Estimates, from a fitted model

Table. ML-estimated Debye temperature θ_D [K].
Mn₆As₅Al | 281
VSiRu₂ | 487
WO₂.₁F₀.₉ | 306
CeDyGe | 224
YGePd | 302
TmPd4N2 (space group P42/mnm) | 276
Al₁.₀₁Co₀.₄₈₅₁Pb₀.₀₀₉₉Ni₀.₄₉₅ | 525
FeYbB | 298
Pd₂BiSi₂ | 233
Ba₀.₉Sr₀.₁Pb₃ | 130
ZnScGe | 396
Au₃Pd₄Ca | 225
In₆PbMg₃Se₁₄ | 191
InZnKSe₃ | 183
Re₀.₉₆Fe₀.₀₄ | 402
Sm3Bi4Pt3 | 182
Pt₁₃Y | 245
La₃Co₁.₈₉Si₁.₀₅Sn₅.₉₅ (space group Cmmm, No. 65) | 256
Sr₀.₃Mn₀.₇Rh₂ | 311
PrSi6Pt2Rh2 | 363
CuSrO4 | 335
OPbSe₂ | 158
Mo₅P₁.₂₁In₁.₇₉ | 332
Zn₃Fe₅ | 367
Sc₆YGe₆ | 397
NdAlTi3 | 324
Cr₀.₉₂Mn₀.₀₈Ge | 463
Fe₃Nb₂Ge₂ (space group R3m, No. 160) | 460
Ba₀.₉₂Ni₄Sb₅.₁₁Sn₆.₈₉ | 264
KBaBi | 146
EuH₂ClO₂ (space group P2₁/m, No. 11) | 325
YB₂Ir₂C | 342